# Estimates from a network trained on simulations

1. Ba1 O9 Sc4 [P2/c], (101)-oriented surface, from the bulk band edges: ML-r2SCAN+U VBM depth below vacuum 5.51 eV
2. S1 Sc1 Se2 [P63]: ML-r2SCAN+rVV10 (remark: without LO-TO splitting) ω_max(Γ) 403 1/cm
3. BaZnGe6 [P4/mmm]: ML-r2SCAN heat of formation -0.14 eV/atom
4. O8 Te1 V2 Zn1 [P21/c]: ML-r2SCAN+U and HSE06 clamped-ion dielectric permittivity ε(∞) 4.33
5. Be6 Co10 Fe3 Ge2 Si3 [P4/nmm]: ML-r2SCAN rigidity modulus 133 GPa
6. Hf25 N20 Sc4 Ti6 [I4mm]: ML-r2SCAN heat of formation -1.53 eV/atom
7. Be1 Ca2 O6 W1 [I4/m], at 300 K: ML-r2SCAN isotope-pure lattice thermal conductivity (LTC) 3.5 W/mK
8. Ba3 Mg2 Mo3 O20 Sr6 [R-3], strontium-on-barium antisite, in the growth that favours it most: ML-r2SCAN with HSE06 band edges (remark: further charges may be stable) ΔH_f (E_F = E_VBM + E_g/2) 0.06 eV
9. InGaAs (12.5% In)/Zn0.6875Cd0.3125S0.125Se0.875 heterojunction on InAs0.125P0.875(110): ML-HSE06 with spin–orbit coupling (remark: this method failed a lab check) valence-band edge of In0.125Ga0.875As above that of Zn0.6875Cd0.3125S0.125Se0.875 0.97 eV
10. Fm-3m PbF2(110) on P4/mbm Nb3Si2(111): ML-r2SCAN+rVV10 (remark: this method failed a lab check) W_sep 1.61 J/m²
11. amorphous Zr52Ni48 oxide: ML-r2SCAN (remark: a learned potential made the glass) static k value 19.9
12. WMo2S6 [Cmme]: ML-r2SCAN and r2SCAN+rVV10 static dielectric constant 10.6
13. trirutile ZnSb2O6(101)/hexagonal ZnO(11-20) interface: ML-r2SCAN+rVV10 with HSE06 band edges valence-band edge of ZnSb2O6 above that of ZnO -0.98 eV
14. Ba2 Nd1 O6 Ta1 [P21/c]: ML-r2SCAN hole eff. mass 4.6 m_0
15. Ag1 Cu1 Zn1 [P4/nmm]: ML-r2SCAN compression modulus 118 GPa
16. Al0.625Ga0.375As0.1875P0.8125/InGaP (31.25% In) heterojunction on GaAs(001): ML-HSE06 with spin–orbit coupling (remark: this method failed a lab check) valence-band edge of Al0.625Ga0.375As0.1875P0.8125 above that of In0.3125Ga0.6875P -0.18 eV
17. 1L GaSe/Ru(0001) interface: ML-r2SCAN+rVV10 unrelaxed work of separation W_sep 1.14 J/m²
18. O3 Si1 Sn1 [P2/c]: ML-HSE06 estimated bandgap energy 3.47 eV
19. HfNi2Ga on α-Ga2O3(0001): ML-r2SCAN energy per unit interface area -1.04 J/m²
20. amorphous hafnium yttrium silicon oxynitride (Y/(Hf+Y+Si) = 0.3, Si/(Hf+Y+Si) = 0.07, N/(N+O) = 0.13): ML-r2SCAN+rVV10 (remark: a learned potential made the glass) mass per unit volume 7.86 g cm⁻³
21. In0.8125Ga0.1875As0.3125P0.6875/Cd0.9375Mg0.0625S0.9375Te0.0625 heterojunction on GaAs(001): ML-HSE06 with spin–orbit coupling (remark: this method failed a lab check) valence-band edge of In0.8125Ga0.1875As0.3125P0.6875 above that of Cd0.9375Mg0.0625S0.9375Te0.0625 0.88 eV
22. PtWSe4 [C2/m], (010) surface: ML-BEEF-vdW, on RPBE's structures ΔE_ads of H* (DFT, BEEF-vdW) 0.14 eV
23. N4 Sc1 Ta4 [I4/m], (001)-oriented surface: ML-RPBE adsorption energy of atomic oxygen at the GGA-RPBE level -1.86 eV
24. zirconium [P63/mmc], dilute In dopant: ML-r2SCAN enthalpy of dissolution of the solute from its elemental form -0.91 eV
25. 1L Bi2Se3/NiAl(110) interface: ML-r2SCAN+rVV10 with HSE06 band edges (remark: this method failed a lab check) φ_Bn -0.71 eV
26. Sb in hcp Co at 400 K: ML-r2SCAN segregation free energy at grain boundaries (ΔF_seg) -0.62 eV
27. Au3Hf gate on amorphous SiO2: ML-r2SCAN (remark: a learned potential made the glass; this method failed a lab check) eWF 4.32 eV
28. NiP2TeO8 [P-1]: ML-GW (G0W0@r2SCAN) estimated bandgap energy 5.12 eV
29. Ga1 In2 Ti3 [P-6m2]: ML-PBEsol heat of formation -0.29 eV/atom
30. Sm6GeV5O24 [Imm2]: ML-r2SCAN heat of formation -3.08 eV/atom
31. crystalline SiTaN2 gate on amorphous HfO2, with 4.5 O/nm² at the interface: ML-r2SCAN (remark: a learned potential made the glass) unrelaxed work of separation 4.65 J/m²
32. InAs/Al0.0625Ga0.9375As0.3125Sb0.6875 heterojunction on InP(001): ML-HSE06 with spin–orbit coupling (remark: this method failed a lab check) conduction-band edge of Al0.0625Ga0.9375As0.3125Sb0.6875 above that of InAs 0.80 eV